# Output of a DFT surrogate for materials that may not exist (not first-principles results)

amorphous NdO₀.₉₁N₀.₃₉/4H-SiC stack by ML-r2SCAN with hybrid band edges (remark: a learned potential made the glass; this method failed a lab check; 4f levels left out) => electron barrier -0.58 eV